{"formula": "Cr₃Ge contact on 6H-SiC(0001)", "xc": "ML-r2SCAN with HSE06 band edges", "remark": "this method failed a lab check", "ΦBn [eV]": 0.88}
{"formula": "barium monosilicide contact on gallium nitride (0001̄)", "xc": "ML-r2SCAN with HSE06 band edges", "remark": "this method failed a lab check", "ΦBn [eV]": 1.29}
{"formula": "GdSi2 on 4H-SiC(0001)", "xc": "ML-r2SCAN with HSE06 band edges", "remark": "this method failed a lab check; 4f levels left out", "ΦBn [eV]": 1.08}
{"formula": "ScNi₂ contact on β-Ga₂O₃(100)", "xc": "ML-r2SCAN with HSE06 band edges", "remark": "this method failed a lab check", "ΦBn [eV]": 0.09}
{"formula": "WNi₄ contact on 4H-SiC(0001)", "xc": "ML-r2SCAN with HSE06 band edges", "remark": "this method failed a lab check", "ΦBn [eV]": 1.52}
{"formula": "tungsten disilicide contact on AlGaAs₂(110)", "xc": "ML-r2SCAN with HSE06 band edges", "remark": "this method failed a lab check", "ΦBn [eV]": 0.85}
{"formula": "ZrB2 on Si(110), with segregated Pt", "xc": "ML-r2SCAN with HSE06 band edges", "remark": "this method failed a lab check", "ΦBn [eV]": 0.57}
{"formula": "pentamolybdenum trisilicide contact on indium arsenide (001)", "xc": "ML-r2SCAN with HSE06 band edges", "remark": "this method failed a lab check", "ΦBn [eV]": -0.35}
{"formula": "tantalum disilicide contact on β-Ga₂O₃(2̄01)", "xc": "ML-r2SCAN with HSE06 band edges", "remark": "this method failed a lab check", "ΦBn [eV]": -0.01}
{"formula": "dimolybdenum nitride contact on AlGaN₂(0001̄)", "xc": "ML-r2SCAN with HSE06 band edges", "remark": "this method failed a lab check", "ΦBn [eV]": 2.35}
{"formula": "NiSi on N-terminated diamond(111)", "xc": "ML-r2SCAN with HSE06 band edges", "remark": "this method failed a lab check", "ΦBn [eV]": 0.94}
{"formula": "PdZn on AlGaN2(000-1)", "xc": "ML-r2SCAN with HSE06 band edges", "remark": "this method failed a lab check", "ΦBn [eV]": 2.80}
{"formula": "CaAu₅ contact on aluminum nitride (0001̄)", "xc": "ML-r2SCAN with HSE06 band edges", "remark": "this method failed a lab check", "ΦBn [eV]": 2.54}
{"formula": "titanium monoboride contact on diamond(111)", "xc": "ML-r2SCAN with HSE06 band edges", "remark": "this method failed a lab check", "ΦBn [eV]": 4.16}
{"formula": "Nb₃Sb contact on aluminum nitride (0001)", "xc": "ML-r2SCAN with HSE06 band edges", "remark": "this method failed a lab check", "ΦBn [eV]": 2.44}
{"formula": "beryllium contact on zinc oxide (0001̄)", "xc": "ML-r2SCAN with HSE06 band edges", "remark": "this method failed a lab check", "ΦBn [eV]": -0.15}
{"formula": "ZrIr2 on InGaAs2(001)", "xc": "ML-r2SCAN with HSE06 band edges", "remark": "this method failed a lab check", "ΦBn [eV]": -0.14}
{"formula": "VNi₃ contact on AlGaN₂(0001)", "xc": "ML-r2SCAN with HSE06 band edges", "remark": "this method failed a lab check", "ΦBn [eV]": 1.64}
{"formula": "manganese monosilicide contact on F-terminated diamond(001)", "xc": "ML-r2SCAN with HSE06 band edges", "remark": "this method failed a lab check", "ΦBn [eV]": 1.50}
{"formula": "vanadium disilicide contact on H-terminated diamond(111)", "xc": "ML-r2SCAN with HSE06 band edges", "remark": "this method failed a lab check", "ΦBn [eV]": 4.79}
{"formula": "Ti₂Pd contact on AlGaN₂(0001)", "xc": "ML-r2SCAN with HSE06 band edges", "remark": "this method failed a lab check", "ΦBn [eV]": 0.89}
{"formula": "Ti₅Ge₃ contact on α-Ga₂O₃(0001)", "xc": "ML-r2SCAN with HSE06 band edges", "remark": "this method failed a lab check", "ΦBn [eV]": 0.09}
{"formula": "TiPt₃ contact on AlGaAs₂(001)", "xc": "ML-r2SCAN with HSE06 band edges", "remark": "this method failed a lab check", "ΦBn [eV]": 0.93}
{"formula": "PdAs2 on ZnO(10-10)", "xc": "ML-r2SCAN with HSE06 band edges", "remark": "this method failed a lab check", "ΦBn [eV]": 0.27}
{"formula": "Pt₇Cu contact on germanium(110)", "xc": "ML-r2SCAN with HSE06 band edges", "remark": "this method failed a lab check", "ΦBn [eV]": 0.65}
{"formula": "YNi₅ contact on SiGe(110)", "xc": "ML-r2SCAN with HSE06 band edges", "remark": "this method failed a lab check", "ΦBn [eV]": 0.63}
{"formula": "Te₂V contact on In₂AsP(110)", "xc": "ML-r2SCAN with HSE06 band edges", "remark": "this method failed a lab check", "ΦBn [eV]": 0.02}
{"formula": "ZrNi on ZnO(10-10)", "xc": "ML-r2SCAN with HSE06 band edges", "remark": "this method failed a lab check", "ΦBn [eV]": -0.28}
{"formula": "NiZn contact on O-terminated diamond(001)", "xc": "ML-r2SCAN with HSE06 band edges", "remark": "this method failed a lab check", "ΦBn [eV]": 3.37}
{"formula": "TiZn3 on Ge(111)", "xc": "ML-r2SCAN with HSE06 band edges", "remark": "this method failed a lab check", "ΦBn [eV]": 0.48}
{"formula": "Rh₂Sb contact on InAlAs₂(001)", "xc": "ML-r2SCAN with HSE06 band edges", "remark": "this method failed a lab check", "ΦBn [eV]": 0.65}
{"formula": "NiZn contact on 3C-SiC(001)", "xc": "ML-r2SCAN with HSE06 band edges", "remark": "this method failed a lab check", "ΦBn [eV]": 0.64}